Estimates from a network trained on simulations for materials that may not exist:

[ML-HSE06 hybrid DFT] HfO2 (space group P42/nmc), (001) surface, from the bulk band edges: ionization potential = 9.18 eV
[ML-HSE06 hybrid DFT] orthorhombic diboron triselenide (B2Se3) (space group No. 36), (010) facet, from the bulk band edges: ionization potential = 5.57 eV
[ML-HSE06 hybrid DFT] triclinic Na2Zn2Si4O11 (space group No. 2), (01-1) facet, from the bulk band edges: ionization potential = 7.95 eV
[ML-HSE06 hybrid DFT] Nd2Ti3O8Cl2 (space group Pbcn), (031) surface, from the bulk band edges (remark: 4f levels left out): ionization potential = 8.07 eV
[ML-HSE06 hybrid DFT] tetragonal Ba2Mn2OSe2F2 (space group No. 139), (101) facet, from the bulk band edges: ionization potential = 3.68 eV
[ML-r2SCAN+rVV10] orthorhombic dirubidium tetrathiomolybdate (Rb2MoS4) (space group No. 62), (100) facet, from the bulk band edges: ionization potential = 5.32 eV
[ML-HSE06 hybrid DFT] orthorhombic lead sulphide (PbS) (space group No. 63), (010) facet, from the bulk band edges: ionization potential = 4.67 eV
[ML-HSE06 hybrid DFT] monoclinic Li4TlBiO6 (space group No. 13), (010) facet, from the bulk band edges: ionization potential = 7.19 eV
[ML-HSE06 hybrid DFT] rhombohedral platinum(IV) sulfide (PtS2) (space group No. 166), (0001) facet, from the bulk band edges: ionization potential = 6.49 eV
[ML-r2SCAN+rVV10] hexagonal Ba2AgAsSe (space group No. 194), (10-12) facet, from the bulk band edges: ionization potential = 2.87 eV
[ML-HSE06 hybrid DFT] monoclinic sodium strontium orthoborate (NaSrBO3) (space group No. 14), (010) facet, from the bulk band edges: ionization potential = 5.54 eV
[ML-HSE06 hybrid DFT] triclinic BaAl2(P2O7)2 (space group No. 2), (011) facet, from the bulk band edges: ionization potential = 9.15 eV
[ML-r2SCAN meta-GGA] K2TlPuO6 (space group Fm-3m), (100) surface, from the bulk band edges: ionization potential = 4.81 eV
[ML-r2SCAN+U] monoclinic RbLi7Cu2O6 (space group No. 12), (001) facet, from the bulk band edges: ionization potential = 2.12 eV
[ML-HSE06 hybrid DFT] CaFeF5 (space group P21/c), (11-3) surface, from the bulk band edges: ionization potential = 9.67 eV
[ML-r2SCAN meta-GGA] hexagonal Ca3MgTiF12 (space group No. 173), (10-10) facet, from the bulk band edges: ionization potential = 9.29 eV
[ML-HSE06 hybrid DFT] Ca3YP3 (space group P213), (210) surface, from the bulk band edges: ionization potential = 3.74 eV
[ML-HSE06 hybrid DFT] ScCrO4 (space group Cmcm), (001) surface, from the bulk band edges: ionization potential = 6.70 eV
[ML-r2SCAN meta-GGA] triclinic magnesium gallium oxide (MgGa2O4) (space group No. 1), (010) facet, from the bulk band edges: ionization potential = 7.40 eV
[ML-HSE06 hybrid DFT] monoclinic CdZn2O3 (space group No. 9), (010) facet, from the bulk band edges: ionization potential = 6.57 eV
[ML-r2SCAN meta-GGA] monoclinic Zn2ZrF8 (space group No. 12), (001) facet, from the bulk band edges: ionization potential = 9.56 eV
[ML-r2SCAN meta-GGA] Zn8B12O25 (space group P-43m), (110) surface, from the bulk band edges: ionization potential = 7.28 eV
[ML-r2SCAN meta-GGA] K2Ba3As7Au7O32 (space group P-1), (1-10) surface, from the bulk band edges: ionization potential = 6.87 eV
[ML-HSE06 hybrid DFT] Sr2PH (space group R-3m), (10-14) surface, from the bulk band edges: ionization potential = 3.76 eV
[ML-r2SCAN+rVV10] tetragonal Al2ZnCdGa2Se8 (space group No. 82), (103) facet, from the bulk band edges: ionization potential = 6.57 eV
[ML-HSE06 hybrid DFT] orthorhombic IrBr4 (space group No. 61), (010) facet, from the bulk band edges: ionization potential = 7.24 eV
[ML-r2SCAN+rVV10] Li2PtF6 (space group R-3), (0001) surface, from the bulk band edges: ionization potential = 8.70 eV
[ML-HSE06 hybrid DFT] tetragonal Ga4GeSb2Te (space group No. 121), (101) facet, from the bulk band edges: ionization potential = 4.86 eV
[ML-HSE06 hybrid DFT] rhombohedral CaSiAs2S6 (space group No. 148), (02-21) facet, from the bulk band edges: ionization potential = 6.48 eV
[ML-r2SCAN+rVV10] orthorhombic InSnBr2Cl (space group No. 44), (010) facet, from the bulk band edges: ionization potential = 5.04 eV
[ML-r2SCAN meta-GGA] monoclinic C13H18N2OS (space group No. 9), (13-3) facet, from the bulk band edges: ionization potential = 5.29 eV
[ML-HSE06 hybrid DFT] CrN2 (space group P63/mmc), (10-12) surface, from the bulk band edges: ionization potential = 4.88 eV